# Neural-network predictions

Crystal & Theory & Remark & Conduction band offset of the second layer with respect to the first layer [eV] \\
\hline
In0.875Al0.125As0.8125P0.1875–GaSb heterointerface, (001) orientation, at the in-plane lattice constant of In0.25Al0.75As & ML-HSE06+SOC & this method failed a lab check & 0.68 \\
In0.375Al0.375Ga0.25As–Al0.875Ga0.125As0.375Sb0.625 heterointerface, (001) orientation, at the in-plane lattice constant of InP & ML-HSE06+SOC & this method failed a lab check & 0.56 \\
Si0.125Ge0.875/GaAs on GaAs(001) & ML-HSE06+SOC & this method failed a lab check & -0.02 \\
Al0.875Ga0.125P0.6875Sb0.3125–AlAsP (P content 43.75%) heterointerface, (001) orientation, at the in-plane lattice constant of Al0.75Ga0.25P & ML-HSE06+SOC & this method failed a lab check & 0.05 \\
GaAs0.3125Sb0.6875/In0.5Al0.5P on GaAs(001) & ML-HSE06+SOC & this method failed a lab check & -0.07 \\
GaAs–In0.6875Al0.3125As0.5P0.5 heterointerface, (001) orientation, at the in-plane lattice constant of GaAs & ML-HSE06+SOC & this method failed a lab check & 0.07 \\
Hg0.25Zn0.625Mg0.125Se–InAsP (P content 75%) heterointerface, (001) orientation, at the in-plane lattice constant of In0.625Al0.375As & ML-HSE06+SOC & this method failed a lab check & 0.01 \\
AlAs0.625P0.1875Sb0.1875/In0.25Ga0.75P on Ge(110) & ML-HSE06+SOC & this method failed a lab check & 0.25 \\